* Ni-Cd-Al compound Ni3Cd2Al2 [I4/mmm], (1 0 5) slab: ML-PBEsol surface energy σ 1.38 J m-2
* Li2ZnAl2 [R-3m], (11-23) surface: ML-RPBE adsorption energy of CO calculated with the RPBE functional -0.41 eV
* MnTaP3O12 [P-3m1]: ML-HSE06 predicted energy gap 3.06 eV
* SrIr2Sb2 [I4/mmm]: ML-r2SCAN average linear thermal expansion coefficient at room temperature 13.0 ppm/°C
* aluminum arsenate [P2_1/c]: ML-HSE06, on the structure from r2SCAN+rVV10 high-frequency dielectric constant 3.34
* C6H6ClNO2 [P2_1/m], (1 0 -2) slab, from the bulk band edges: ML-HSE06 ionization potential 6.33 eV
* monolayer Bi2Te3 on Au(110): ML-r2SCAN+rVV10 unrelaxed separation energy per unit area 0.90 J m-2
* PdIrScNa2F11 [P-1]: ML-HSE06 predicted energy gap 2.33 eV
* ordered MnGa2Te0.5Se4.5 [P2_1]: ML-r2SCAN+rVV10 ΔEf -0.63 eV per atom
* SrSn0.5Ti0.5O3–SrSnO3 heterointerface, pseudomorphic on LaScO3(001): an ML model of a dielectric-dependent hybrid+SOC (remark: this method failed a lab check) conduction band step from the first layer to the second layer -1.11 eV
* 1L-PdS2 on a Mg(0001) electrode: ML-r2SCAN+rVV10 with HSE06 band edges (remark: this method failed a lab check) barrier height ΦBn 0.75 eV
* amorphous Al67Y22Ta11 oxide: ML-r2SCAN (remark: a learned potential made the glass) ΔEf -3.26 eV per atom